Machine-learning estimates, not calculations

Calculations on the F–Cr complex (F_{C}–Cr_{i}) in 4H-SiC with estimated DFT-HSE06 (remark: shallow levels aren't counted) yield a trap level Et − Ev (2+/+) of 1.36 eV.
With ML-predicted DFT-HSE06, we obtain for the B–Lu complex (B_{Hf}–Lu_{Hf}) in monoclinic HfO2 (P21/c) an E_bind (energy released on pairing) for neutral defects of 1.39 eV.
Calculations on the Ag–Bi complex (Ag_{Si}–Bi_{Si}) in diamond cubic Si (Fd-3m) with surrogate DFT-HSE06 yield an E_bind (energy released on pairing) for Ag_{Si}⁰ + Bi_{Si}⁺ → (Ag_{Si}–Bi_{Si})⁺ of 0.38 eV.